Properties predicted by machine learning for possibly hypothetical materials (not simulated directly)

Crystal; Symmetry; Case; Method; Remark; Result
Se₁₁H₁₁ClO₂; P1̄; -; ML-hybrid DFT (HSE06); -; estimated energy gap 2.53 eV
Ti2Rh3Zn; P-3m1; -; ML-DFT (r2SCAN); -; bulk elastic modulus 204 GPa
amorphous Si86Zr14 oxynitride with 20% N; -; -; ML-r2SCAN+rVV10; a learned potential made the glass; formation energy per atom (E_form) -2.59 eV/atom
cubic Pd₃Sn (110)/tetragonal AgTcO₄ (001) contact; -; -; ML-r2SCAN+rVV10 with HSE06 band edges; this method failed a lab check; n-type SBH 0.31 eV
ZnO (0001̄) with a ZrGe overlayer; -; -; ML-r2SCAN with HSE06 band edges; this method failed a lab check; n-type SBH 0.17 eV
junction between β-(Al₀.₃₇₅Ga₀.₆₂₅)₂O₃ and β-Al₁.₅In₀.₂₅Ga₀.₂₅O₃ grown on β-Al₀.₅Ga₁.₅O₃(010); -; -; an ML model of a dielectric-dependent hybrid + spin-orbit coupling; this method failed a lab check; hole barrier from β-Al₀.₇₅Ga₁.₂₅O₃ into β-Al₁.₅In₀.₂₅Ga₀.₂₅O₃ 0.21 eV
gadolinium silver selenide GdAgSe₂; I4₁md; neutral vacant selenium site, under selenium-rich conditions; ML-hybrid DFT (HSE06); -; energy of formation 2.74 eV
amorphous 57Y₂O₃·29.9Al₂O₃·13.1ZrO₂; -; -; ML-r2SCAN with HSE06's shift; "a learned potential made the glass; this method failed a lab check"; estimated Tauc-plot optical bandgap 5.51 eV
ordered Cd₀.₂Zn₀.₈O; I4̄m2; vacant oxygen site, in the growth regime where the defect forms most readily; ML-r2SCAN with HSE06 band edges; further charges may be stable; E_form (EF at midgap) 0.08 eV
P6/mmm TiB2(10-12) on Pnma SrRuO3(101); -; -; ML-r2SCAN+rVV10; this method failed a lab check; W_sep 5.04 J m⁻²
CaMnSiS₄; C2/c; -; ML-DFT (r2SCAN); -; static relative permittivity 12.5
LiSi₂P₃; Cmc2₁; -; ML-LAK; -; estimated energy gap 2.00 eV
amorphous Ge₃₂As₃₀Te₂₉Se₉; -; -; ML-r2SCAN+D3; a learned potential made the glass; estimated energy gap excluding band tails 1.09 eV
silver indium germanide Ag₂InGe; C2/m; -; ML-DFT (r2SCAN); -; ωp 6.38 eV
lithium tantalum oxide Li₂Ta₄O₁₁; R3̄c; -; ML-DFT (r2SCAN); -; high-frequency dielectric constant 4.82
In0.4375Al0.3125Ga0.25As/Zn0.4375Cd0.0625Mg0.5S0.25Se0.5Te0.25 on InAs(001); -; -; ML-HSE06 + spin-orbit coupling; this method failed a lab check; hole barrier from In₀.₄₃₇₅Al₀.₃₁₂₅Ga₀.₂₅As into Zn₀.₄₃₇₅Cd₀.₀₆₂₅Mg₀.₅S₀.₂₅Se₀.₅Te₀.₂₅ 0.77 eV
ordered Ga₀.₅Al₀.₅Sb; I2₁2₁2₁; -; ML-DFT (r2SCAN); -; bulk elastic modulus 54 GPa
ZnGa9Ag2Sn6; P-6; (21-30) surface; ML-DFT (r2SCAN); -; surface formation energy 0.49 J m⁻²
hafnium magnesium germanide Hf₃MgGe₂; P6₃/mmc; -; ML-DFT (r2SCAN); -; heat of formation -0.48 eV/atom
ZnTe (110) with a MoAl₅ overlayer; -; -; ML-r2SCAN with HSE06 band edges; this method failed a lab check; n-type SBH 1.01 eV
orthorhombic CuSbS₂ (001) covered by TiSi2-type RuAl₂ (111); -; -; ML-r2SCAN+rVV10; this method failed a lab check; W_sep 1.63 J m⁻²
amorphous Te₂₅Se₇₅; -; -; ML-DFT (r2SCAN); a learned potential made the glass; static relative permittivity 15.5
junction between ZnS₀.₂₅Se₀.₁₂₅Te₀.₆₂₅ and InAlAs (In content 62.5%) grown on ZnSe(001); -; -; ML-HSE06 + spin-orbit coupling; this method failed a lab check; hole barrier from ZnS₀.₂₅Se₀.₁₂₅Te₀.₆₂₅ into In₀.₆₂₅Al₀.₃₇₅As -0.12 eV
barium oxide; Fm3̄m; oxygen-site nitrogen; ML-hybrid DFT (HSE06); further charges may be stable; donor level (+1/0) above Ev 1.10 eV
amorphous In₂₀As₃₀Se₃₆S₁₄; -; -; ML-r2SCAN+rVV10; a learned potential made the glass; formation energy per atom (E_form) -0.28 eV/atom
ML MoS₂ on an IrTe₂ electrode; -; -; ML-r2SCAN+rVV10 with HSE06 band edges; this method failed a lab check; n-type SBH 0.79 eV
magnesium copper silicide MgCu₂Si₂; I4/mmm; (112) facet; ML-DFT (r2SCAN); -; work function 4.70 eV
Sr3Ga2Al3; P63/mmc; -; ML-DFT (r2SCAN); -; ωp 2.80 eV
Li2CdSiO4; P21; -; ML-HSEsol; -; heat of formation -2.32 eV/atom
TiRu on Si(001); -; -; ML-DFT (r2SCAN); -; specific interfacial energy 0.98 J m⁻²
WGe2 on Ge(110); -; -; ML-r2SCAN with HSE06 band edges; this method failed a lab check; n-type SBH 0.61 eV
Ti₃Ge₂O₁₀; Cmm2; -; ML-GW (G₀W₀@r2SCAN); -; estimated energy gap 3.41 eV